Estimates, from a fitted model

Property summary for N$_{0.2}$C$_{9.8}$H$_8$ (space group No. 14): ML-estimated band gap energy, 2.47 electronvolts. Update: Cu$_{0.675}$Ga$_{0.62}$Ge$_{0.146}$Sn$_{0.219}$Se$_2$ [No. 122] ML-estimated band gap is 0.80 electron volts.